SrTiO3/LaIn0.5Ga0.5O3, (001) orientation, at the in-plane lattice constant of SrTiO3
functional: an ML model of a dielectric-dependent hybrid + SOC
remark: this method failed a lab check
valence-band edge of SrTiO3 above that of LaGa0.5In0.5O3: 0.34 eV

SrTiO3/NaNb0.25Ta0.75O3, (001) orientation, at the in-plane lattice constant of KTa0.75Nb0.25O3
functional: an ML model of a dielectric-dependent hybrid + SOC
remark: this method failed a lab check
valence-band edge of SrTiO3 above that of NaTa0.75Nb0.25O3: 0.33 eV

β-Ga0.75Al1.25O3/β-Ga2O3, (−201) orientation, at the in-plane lattice constant of β-Al1.25In0.5Ga0.25O3
functional: an ML model of a dielectric-dependent hybrid + SOC
remark: this method failed a lab check
valence-band edge of β-Al1.25Ga0.75O3 above that of β-Ga2O3: -0.26 eV

Ba0.5Pb0.5HfO3/Sr0.5Ca0.5ZrO3 on LaScO3(001)
functional: an ML model of a dielectric-dependent hybrid + SOC
remark: this method failed a lab check
valence-band edge of Ba0.5Pb0.5HfO3 above that of Sr0.5Ca0.5ZrO3: 0.93 eV